These calculated values have been blurred a little, so none is exact

According to approximate HSE06, the In_Ga-Ga_i complex in wurtzite GaN has a binding energy with the Fermi level at mid-gap of -0.03 eV.
At the approximate HSE06 level, the first-neighbour pair formed by one Cu atom in an interstitial position and C on the O sublattice in monoclinic HfO2 (remark: C_O–Cu_i(+7) may not be converged; the host may rearrange around C_O(+6); C_O(+6) may not be converged; a level of C_O–Cu_i may be missing) shows an energy released by the reaction C_O(+6) + Cu_i(+1) → C_O–Cu_i(+7) of -0.34 eV.
At the approximate HSE06 level, S occupying one C site paired with substitutional O on the C site at nearest-neighbour distance in 4H-SiC shows a binding energy (positive if they attract) (O_C(0) + S_C(+2) → O_C–S_C(+2)) of 1.21 eV.
According to approximate HSE06, the C_Si-P_Si pair in alpha-quartz SiO2 (remark: the host may rearrange around C_Si–P_Si(-1); some electrons of C_Si(-2) may be the host's own; the host may rearrange around C_Si(-2)) has a binding energy (positive if they attract) (Fermi level at the conduction band's bottom) of 0.94 eV.